Approximate values: calculated results with some random noise added.

The entry for Be replacing Ge or Si at the interface between Ge and the Si(111) substrate (incorporated dose: 1.95x10^14 at/cm2) records the approximate r²SCAN segregation energy (from the interior of Ge) as about 0.18 eV.
Here the segregation energy (from the interior of Si) for the Si0.5Ge0.5/Si(111) heterostructure with an interfacial Ge or Si atom replaced by N (incorporated dose: 1.95x10^14 at/cm2) (remark: another sort of site lies lower; the alloy is an ordered stand-in) is given by approximate r²SCAN as about -0.19 eV.
Approximate r²SCAN energy relative to the main interface site (in place of Ge, in the second atomic layer of Si0.5Ge0.5) for the Si0.5Ge0.5/Si(110) heterostructure with an interfacial Ge or Si atom replaced by Se (incorporated dose: 1.19x10^14 at/cm2) (remark: the alloy is an ordered stand-in): 0.03 eV.
Evaluating the segregation energy (from the interior of Si0.75Ge0.25) for the Si0.75Ge0.25/Si(001) heterostructure with an interfacial Ge or Si atom replaced by Ga (incorporated dose: 1.69x10^14 at/cm2) (remark: the alloy is an ordered stand-in) with approximate HSE06 gives about 0.0 eV.
